These calculated values have been blurred a little, so none is exact

Q: What does approximate HSE06 give for the H(i)-V(Hf) associate in monoclinic HfO2 (remark: the host may rearrange around v_Hf(-2))?
A: The binding energy (positive if they attract) (v_Hf(-2) + H_i(+1) → v_Hf–H_i(-1)) is 2.17 eV.

Q: What does approximate HSE06 give for the Zn(Si)-P(Si) associate in Si-I?
A: The binding energy (positive if they attract) (Fermi level at the valence band's top) is 0.65 eV.

Q: What does approximate HSE06 give for the V(Y)-Al(Y) associate in cubic Y2O3 (Ia-3, cubic)?
A: The binding energy (positive if they attract) (Al_Y(0) + v_Y(-3) → Al_Y–v_Y(-3)) is 0.74 eV.

Q: What does approximate HSE06 give for the Sr(La)-N(O) associate in hexagonal La2O3 (P-3m1, trigonal) (remark: N_O(+4) may not be converged)?
A: The binding energy (positive if they attract) (N_O(+4) + Sr_La(-1) → N_O–Sr_La(+3)) is 0.8 eV.

Q: What does approximate HSE06 give for As on Ge's site next to interstitial O in diamond-cubic Ge (Fd-3m)?
A: The binding energy (positive if they attract) (between neutral defects) is -0.05 eV.

Q: What does approximate HSE06 give for the Si(Hf)-C(O) associate in monoclinic HfZrO4 (Pc, monoclinic) (an ordered alloy) (remark: the host may rearrange around C_O(+4))?
A: The binding energy (positive if they attract) (C_O(+4) + Si_Hf(0) → C_O–Si_Hf(+4)) is 2.71 eV.

Task: estimate the approximate HSE06 result for Zn on Ga's site next to interstitial Li in zinc-blende GaAs (F-43m).
Answer: binding energy (positive if they attract) (between neutral defects) 1.75 eV

Q: What does approximate HSE06 give for the H(i)-S(C) associate in diamond (C)?
A: The binding energy (positive if they attract) (Fermi level at mid-gap) is 3.33 eV.

Task: estimate the approximate HSE06 result for the V(N)-B(N) associate in h-BN (P6_3/mmc, hexagonal) (remark: B_N–v_N(-2) has rearranged away from the named sites).
Answer: binding energy (positive if they attract) (B_N(-1) + v_N(-1) → B_N–v_N(-2)) 1.27 eV

Q: What does approximate HSE06 give for the P(C)-Be(Si) associate in 4H-SiC?
A: The binding energy (positive if they attract) (between neutral defects) is 4.2 eV.

Task: estimate the approximate HSE06 result for the Si(Al)-C(Al) associate in corundum (Al2O3) (remark: C_Al–Si_Al(-4) can rearrange into a lower defect; C_Al–Si_Al(-4) has rearranged away from the named sites; the host may rearrange around C_Al–Si_Al(-4); C_Al–Si_Al(-4) may not be converged; the host may rearrange around C_Al(-3)).
Answer: binding energy (positive if they attract) (C_Al(-3) + Si_Al(-1) → C_Al–Si_Al(-4)) 2.65 eV

Task: estimate the approximate HSE06 result for the V(Sn)-Sb(Sn) associate in rutile SnO2 (P4_2/mnm, tetragonal) (remark: Sb_Sn–v_Sn can rearrange into a lower defect; v_Sn(-4) may not be converged; v_Sn can rearrange into a lower defect).
Answer: binding energy (positive if they attract) (Fermi level at the conduction band's bottom) 1.59 eV

Q: What does approximate HSE06 give for the Sn(Ge)-Ga(Si) associate in zinc-blende SiGe (F-43m, cubic) (an ordered alloy) (remark: Sn_Ge(0) can rearrange into a lower defect)?
A: The binding energy (positive if they attract) (between neutral defects) is -0.43 eV.

Task: estimate the approximate HSE06 result for the H(i)-V(Si) associate in orthorhombic Si2N2O (Cmc2_1, orthorhombic) (remark: v_Si–H_i(-3) may not be converged; the host may rearrange around v_Si(-2); v_Si can rearrange into a lower defect).
Answer: binding energy (positive if they attract) (v_Si(-2) + H_i(-1) → v_Si–H_i(-3)) 4.49 eV

Q: What does approximate HSE06 give for the In(Cd)-As(Te) associate in zinc-blende CdTe?
A: The binding energy (positive if they attract) (As_Te(-1) + In_Cd(+1) → As_Te–In_Cd(0)) is 0.91 eV.

Task: estimate the approximate HSE06 result for F on O's site next to Si on Sc's site in cubic Sc2O3 (Ia-3).
Answer: binding energy (positive if they attract) (between neutral defects) 1.02 eV

Q: What does approximate HSE06 give for the V(O)-N(O) associate in monoclinic ZrO2 (P2_1/c, monoclinic)?
A: The binding energy (positive if they attract) (N_O(-1) + v_O(+2) → N_O–v_O(+1)) is 0.85 eV.

Task: estimate the approximate HSE06 result for the Se(S)-O(S) associate in 2H-MoS2 (P6_3/mmc, hexagonal).
Answer: binding energy (positive if they attract) (between neutral defects) 0.29 eV

Task: estimate the approximate HSE06 result for the H(i)-V(Ga) associate in β-Ga2O3 (C2/m, monoclinic) (remark: the host may rearrange around v_Ga–H_i(+1); v_Ga–H_i can rearrange into a lower defect; v_Ga can rearrange into a lower defect).
Answer: binding energy (positive if they attract) (v_Ga(0) + H_i(+1) → v_Ga–H_i(+1)) 1.85 eV

Task: estimate the approximate HSE06 result for the V(Ga)-Te(P) associate in zinc-blende GaP (F-43m, cubic) (remark: v_Ga can rearrange into a lower defect).
Answer: binding energy (positive if they attract) (Te_P(+1) + v_Ga(-3) → Te_P–v_Ga(-2)) 1.66 eV

Task: estimate the approximate HSE06 result for the Zn(i)-S(O) associate in wurtzite ZnO.
Answer: binding energy (positive if they attract) (between neutral defects) 0.68 eV

Task: estimate the approximate HSE06 result for the V(Ga)-Sn(In) associate in CuAu-I ordered InGaAs2 (P-4m2, tetragonal) (an ordered alloy) (remark: Sn_In–v_Ga can rearrange into a lower defect; v_Ga can rearrange into a lower defect).
Answer: binding energy (positive if they attract) (Fermi level at the valence band's top) 0.55 eV

Q: What does approximate HSE06 give for the N(Se)-Al(Zn) associate in zinc-blende ZnSe?
A: The binding energy (positive if they attract) (Fermi level at mid-gap) is 0.75 eV.

Q: What does approximate HSE06 give for the F(N)-Al(Ga) associate in wurtzite GaN (P6_3mc, hexagonal)?
A: The binding energy (positive if they attract) (Al_Ga(0) + F_N(+2) → Al_Ga–F_N(+2)) is 0.27 eV.